Formula & Symmetry & Case & Method & Remark & Result \\
\hline
TiHfVAl & #59 & - & ML-r2SCAN & - & plasma frequency 2.1 eV \\
I4/mcm CuAl2(101) on P21/c TaON(100) & - & - & ML-r2SCAN+rVV10 with HSE06 band edges & this method failed a lab check & electron barrier 0.3 eV \\
(100) KTb$_{2}$CuTe$_{4}$ surface & #63 & from the bulk band edges & ML-HSE06 & 4f levels left out & ionization energy 4.8 eV \\
P-3m1 ZrSe2(0001) on Fm-3m Ar(111) & - & - & ML-r2SCAN+rVV10 with HSE06 band edges & - & valence offset (film less substrate) 5.2 eV \\
a-Ti$_{0.81}$Nb$_{0.14}$Pb$_{0.05}$O$_{x}$ & - & - & ML-r2SCAN+rVV10 & a learned potential made the glass & formation energy -3.2 eV/atom \\
LaSi/AlGaN$_{2}$ (0001) Schottky junction & - & - & ML-r2SCAN & - & interface energy 0.6 J/m² \\
YOF (01$\bar{1}$2) [R$\bar{3}$m] covered by LaOS (201) [Cmce] & - & - & ML-r2SCAN+rVV10 & this method failed a lab check & work of separation 1.0 J/m² \\
C & P63/mmc & dilute Nb solute & ML-r2SCAN+rVV10 & - & heat of solution from its element 4.8 eV \\
YSnAu$_{3}$I$_{8}$F$_{6}$ & #19 & - & ML-r2SCAN & - & hole mass 1.9 m_e \\
(110) ZrCuGa surface & #216 & - & ML-r2SCAN & - & surface energy 2.0 J/m2 \\
Rh5Ni4 & I4/mmm & - & ML-r2SCAN & - & formation energy 0.0 eV/atom \\
Ti2N on Cd2SeTe(001) & - & - & ML-r2SCAN & - & interface energy 0.5 J/m² \\
a-N$_{0.67}$B$_{0.2}$Ta$_{0.13}$ (ρ = 2.043 g/cm³) & - & - & ML-r2SCAN+rVV10 & a learned potential made the glass & formation energy -0.9 eV/atom \\
caesium telluride & #136 & Cs on the Te site & ML-HSE06 & further charges may be stable & transition level above valence band (+1/0) 1.9 eV \\
(11$\bar{1}$) K$_{3}$NbO(PO$_{4}$)$_{2}$ surface & #14 & from the bulk band edges & ML-r2SCAN & - & ionization energy 6.3 eV \\
interface of CdSSe (62.5% Se) with InAlAs (81.25% In), coherently strained to (001)-oriented GaAs$_{0.0625}$P$_{0.9375}$ & - & - & ML-HSE06 + SOC & this method failed a lab check & hole barrier from the first layer into the second -1.0 eV \\
(001) Y$_{2}$MgGe$_{4}$ surface & #12 & - & ML-r2SCAN & - & surface energy 0.7 J/m2 \\
Fm-3m NiSi2(111) on R-3m Sr2NI(11-20) & - & - & ML-r2SCAN+rVV10 & this method failed a lab check & work of separation 1.1 J/m² \\
MgSi2O5 & P-1 & N on O's site & ML-r2SCAN with HSE06 band edges & further charges may be stable & transition level above valence band (0/-1) 2.5 eV \\
MnV$_{2}$TeO$_{7}$ & #2 & - & ML-HSE06, on the structure from r2SCAN+U & - & electronic permittivity 4.4 \\
KAg2InCl6 & R3 & - & ML-r2SCAN+rVV10 & - & estimated band gap 2.3 eV \\
Y(0001) on TaN-ended TaN(10−11) (tungsten carbide structure) & - & - & ML-r2SCAN+rVV10 & this method failed a lab check & work of separation 3.4 J/m² \\
Lu$_{3}$GaN & #221 & - & ML-r2SCAN & - & shear modulus 83 GPa \\
(0001) Ti$_{3}$O surface & #148 & - & ML-r2SCAN & - & work function 4.3 eV \\